Compound, Space group, Case, Theory, Remark, Result
Mn5Si6Pt4, P-3m1, (11-22) surface, ML-r²SCAN, -, electron work function 4.54 eV
LaFe2P2, P4/nmm, -, ML-r²SCAN, without LO-TO splitting, top zone-centre optical mode 351 cm⁻¹
Cs4MgCd5O8 (010), I222, -, ML-r²SCAN+rVV10, -, ionization potential (IP) 3.37 eV
"glassy Te-Se-Sb-Si (31 at.% Se, 18 at.% Sb and 12 at.% Si, balance Te)", -, -, an ML model of a learned potential, -, volumetric mass density 4.85 g/cc
Ca5MgO6, C2/m, "Mg vacancy defect, at the allowed chemical potentials that minimize its formation energy", ML-r²SCAN with HSE06 band edges, further charges may be stable, formation energy with the Fermi level at midgap 0.05 eV
KNbO3/SrHf0.5Ti0.5O3 on Ba0.5Sr0.5HfO3(001), -, -, an ML model of a dielectric-dependent hybrid+SOC, this method failed a lab check, CBO (second layer relative to the first layer) 1.43 eV
"I-42d ZnSnAs2(110) on R-3m CuAlO2(11-20), fit 2", -, -, ML-r²SCAN+rVV10, this method failed a lab check, work of separation W_sep 0.79 J/m2
YMgSb (109), I4/mmm, -, ML-r²SCAN+rVV10, -, electron work function 3.67 eV